Estimates for ideal, clean interfaces

Pb(111) on top of RuO2(100) by surrogate r²SCAN+rVV10 (remark: this method has passed no lab check, and failed one on pairs that react) => ideal work of separation 1.1 J m⁻²
orthorhombic Mo2C(111)/cubic TbZn(100) interface by surrogate r²SCAN+rVV10 => ideal work of separation 3.8 J m⁻²